## AgAlS2 in I-42d, #122, point defect Al_i, in the growth regime where the defect forms most readily
ML-r²SCAN with HSE06 band edges results
remark: further charges may be stable
formation energy with Fermi level in mid gap: 3.9 eV

## ScMg3Bi3 in R-3, #148, point defect Mg_Sc, in the growth regime where the defect forms most readily
ML-r²SCAN+rVV10 with HSE06 band edges results
remark: further charges may be stable
formation energy with Fermi level in mid gap: -0.1 eV

## Be8BAsSe2S6 in P3m1, #156, point defect H_i
an ML model of the study of a defect (r²SCAN+rVV10, against HSE06's band edges) results
remark: further charges may be stable
defect's formation energy in mid-gap, under the growth that favours it: 2.1 eV

## Sc2Si2O7 in Fd-3m, #227, point defect F_i
an ML model of the study of a defect (r²SCAN, against HSE06's band edges) results
remark: further charges may be stable
defect's formation energy in mid-gap, under the growth that favours it: 3.8 eV

## Mg2GaSbN4 in Pmn21, #31, point defect Zn_Ga
an ML model of the study of a defect (r²SCAN, against HSE06's band edges) results
remark: further charges may be stable
defect's formation energy in mid-gap, under the growth that favours it: 1.5 eV

## GaNbO3 in C2/m, #12, point defect W_Nb, in the growth regime where the defect forms most readily
ML-r²SCAN with HSE06 band edges results
remark: further charges may be stable
formation energy with Fermi level in mid gap: -0.1 eV

## Al5As3S3 in Pmc21, #26, point defect O_As
an ML model of the study of a defect (r²SCAN+rVV10, against HSE06's band edges, with one trapped carrier's self-interaction removed) results
remark: further charges may be stable
defect's formation energy in mid-gap, under the growth that favours it: 2.2 eV

## cubic perovskite CsMgF3, point defect In_Mg, in the growth regime where the defect forms most readily
ML-r²SCAN with HSE06 band edges results
remark: further charges may be stable
formation energy with Fermi level in mid gap: -0.3 eV

## ScVO4 in P-1, V vacancy, in the growth that favours it most
ML-r²SCAN with HSE06 band edges results
remark: further charges may be stable
formation energy with Fermi level in mid gap: 5.9 eV

## Cu3NbTe4 in P-43m, #215, point defect Ti_Nb, in the growth regime where the defect forms most readily
ML-r²SCAN+rVV10 with HSE06 band edges results
remark: further charges may be stable
formation energy with Fermi level in mid gap: -0.2 eV

## Li2ZnGeS4 in I-42m, #121, point defect Al_Ge, in the growth regime where the defect forms most readily
ML-r²SCAN with HSE06 band edges results
remark: further charges may be stable
formation energy with Fermi level in mid gap: 0.2 eV

## Cd2ZnSe2S in Cmc21, #36, point defect N_Se, in the growth regime where the defect forms most readily
ML-r²SCAN+rVV10 with HSE06 band edges results
remark: further charges may be stable
formation energy with Fermi level in mid gap: 2.7 eV